Estimates for ideal, clean interfaces

Compound, Method, Remark, W_sep [J m-2]
Nb5Te4 (110) deposited on gadolinium orthogallate (001), ML-r2SCAN+rVV10, this method failed a lab check: work of separation, 1